Machine-learning estimates for known or invented materials (not simulated directly)

| crystal | symmetry | system | method | ΔM_net [Bohr magnetons] |
|---|---|---|---|---|
| AuCuIn2 | Cmcm | neutral In vacancy, In-rich | ML-r2SCAN | 0.00 |
| monoclinic AgAs6S9 | C2/m, monoclinic | neutral As vacancy (VAs), As-rich | ML-r2SCAN+rVV10 | 0.00 |
| hexagonal InCoO3 | P63/mmc, hexagonal | neutral In vacancy (VIn), In-rich | ML-r2SCAN | 1.62 |
| Ruddlesden-Popper bilayer calcium ruthenate | - | neutral O vacancy (VO), O-rich | ML-r2SCAN+U | 0.05 |
| Ca7Gd2Ti2CdO15 | Pnma | neutral O vacancy, O-rich | ML-r2SCAN | 0.00 |
| hexagonal molybdenum monoxide | P-6m2, hexagonal | neutral O vacancy (VO), O-rich | ML-r2SCAN | 0.00 |
| orthorhombic V6Zn3C4N4 | Immm, orthorhombic | neutral vanadium vacancy (Vac_V), V-rich | ML-r2SCAN | 0.00 |
| hexagonal RbGe3TaO9 | P-6c2, hexagonal | neutral Ge vacancy (VGe), Ge-rich | ML-r2SCAN | 0.02 |